{"formula": "Ag2Au6Si", "sg": "P-62m", "xc": "ML-r²SCAN", "ω_p [eV]": 5.99}
{"formula": "β-Al0.25Ga1.75O3/β-Al0.5In0.5GaO3 on β-Al1.25Ga0.75O3(001)", "xc": "an ML model of a dielectric-dependent hybrid + SOC", "remark": "this method failed a lab check", "E_c(β-Al₀.₅In₀.₅GaO₃) - E_c(β-Al₀.₂₅Ga₁.₇₅O₃) [eV]": -0.36}
{"formula": "tetragonal AlInAs₂(001) [zincblende (100)]/matlockite-type PbBrF(001) heterointerface, coincidence cell 2", "xc": "ML-r2SCAN+rVV10 with HSE06 band edges", "E_v(AlInAs₂) - E_v(PbBrF) [eV]": 2.80}
{"formula": "ScZrTe", "sg": "P4/nmm", "xc": "ML-r²SCAN", "formation energy [eV per atom]": -0.87}
{"formula": "Ba₄Sb₂Se", "sg": "I4̄2d, No. 122", "case": "neutral Se vacancy, Se-rich chemical potentials", "xc": "ML-r²SCAN", "ΔE_f [eV]": 4.90}
{"formula": "amorphous In₂O₃-Al₂O₃-ZnO-Ga₂O₃ (21.4 mol% ZnO, 14.3 mol% Al₂O₃ and 4.5 mol% Ga₂O₃, balance In₂O₃)", "xc": "ML-r2SCAN+rVV10", "remark": "a learned potential made the glass", "formation energy per atom (E_form) [eV per atom]": -1.99}
{"formula": "LiCuSe2", "sg": "Pnnm", "case": "(031) surface", "xc": "ML-r²SCAN", "surface energy [J/m2]": 0.32}
{"formula": "Y4Bi3Te", "sg": "P-6m2", "xc": "ML-r²SCAN", "bulk elastic modulus [GPa]": 59}
{"formula": "amorphous Si₀.₉Al₀.₁OxNy (N/(N+O) = 0.58)", "xc": "ML-r2SCAN+rVV10", "remark": "a learned potential made the glass", "density [g cm⁻³]": 2.84}
{"formula": "PdCaFe₂CGe", "sg": "Cmc2₁, No. 36", "case": "(130) face", "xc": "ML-r2SCAN+rVV10", "surface energy [J/m2]": 1.56}
{"formula": "Ba₇SrCaGe₁₂O₁₅(CN₂)₆N₈", "sg": "P1, No. 1", "xc": "ML-PBE0", "high-frequency dielectric constant": 3.24}
{"formula": "junction between Al₀.₅₆₂₅Ga₀.₄₃₇₅As₀.₉₃₇₅Sb₀.₀₆₂₅ and Al₀.₆₂₅Ga₀.₃₇₅As₀.₅Sb₀.₅, pseudomorphic on In₀.₅₆₂₅Ga₀.₄₃₇₅As(001)", "xc": "ML-HSE06 + SOC", "remark": "this method failed a lab check", "E_c(Al₀.₆₂₅Ga₀.₃₇₅As₀.₅Sb₀.₅) - E_c(Al₀.₅₆₂₅Ga₀.₄₃₇₅As₀.₉₃₇₅Sb₀.₀₆₂₅) [eV]": 0.31}
{"formula": "BaMg₂Bi₂", "sg": "P3̄m1, No. 164", "case": "(112̄0) face", "xc": "ML-r2SCAN+rVV10", "surface energy [J/m2]": 0.65}
{"formula": "RuAl(110)–1L ZrS₂ interface", "xc": "ML-r2SCAN+rVV10 with HSE06 band edges", "remark": "this method failed a lab check", "Schottky barrier height for electrons [eV]": 0.57}
{"formula": "WPt2", "sg": "Cmcm", "xc": "ML-PBEsol + SOC", "ρ(300 K) [uOhm cm]": 30.0}
{"formula": "Na₁₃Mg₂", "sg": "P1̄, No. 2", "case": "(012) face", "xc": "ML-r2SCAN+rVV10", "surface energy [J/m2]": 0.30}
{"formula": "Sb2AsS2", "sg": "C2/m", "case": "Se on S's site, in the growth that favours it most", "xc": "ML-r2SCAN+rVV10 with HSE06 band edges", "remark": "further charges may be stable", "ΔH_f (E_F = E_VBM + E_g/2) [eV]": -0.01}
{"formula": "spinel MgIn₂S₄(100) covered by fcc Au(110)", "xc": "ML-r2SCAN+rVV10", "remark": "this method failed a lab check", "work of separation per unit area [J/m2]": 1.06}
{"formula": "amorphous HfO₂-SrO-SiO₂ (28 mol% SrO and 21 mol% SiO₂, balance HfO₂)", "xc": "ML-r2SCAN+rVV10", "remark": "a learned potential made the glass", "formation energy per atom (E_form) [eV per atom]": -3.49}
{"formula": "BaMg₆V₉N₁₀", "sg": "P3̄m1, No. 164", "xc": "ML-r²SCAN", "formation energy [eV per atom]": -1.09}
{"formula": "rhombohedral RbLuSe₂(112̄0)/tetragonal SnO₂(100) heterointerface, coincidence cell 2", "xc": "ML-r2SCAN+rVV10 with HSE06 band edges", "E_v(RbLuSe₂) - E_v(SnO₂) [eV]": 2.84}
{"formula": "Zn(0001)–1L Bi₂Te₃ interface", "xc": "ML-r2SCAN+rVV10 with HSE06 band edges", "remark": "this method failed a lab check", "Schottky barrier height for electrons [eV]": -0.67}
{"formula": "LiSn₂InO₄", "sg": "I4̄2m, No. 121", "case": "(102) face", "xc": "ML-r²SCAN", "valence band maximum below the vacuum level [eV]": 4.99}
{"formula": "Li₃RuRh₄Cd₄In₄", "sg": "P4/mmm, No. 123", "case": "(101) face", "xc": "ML-r2SCAN+rVV10", "surface energy [J/m2]": 1.45}